1. glassy Sb17Si9Te49Se25: ML-r²SCAN+D3 (remark: a learned potential made the glass) predicted Eg excluding tail states 1.14 eV
2. amorphous S16As16Se68: ML-HSE06 (remark: a learned potential made the glass) predicted Eg excluding tail states 2.28 eV
3. amorphous Se47Si37Sr11Y5 oxynitride with 15% N: ML-r2SCAN (remark: a learned potential made the glass) predicted band gap including tail states 2.82 eV
4. glassy 75GeO2-25Al2O3 (mol%): ML-HSE06 (remark: a learned potential made the glass) predicted band gap including tail states 4.73 eV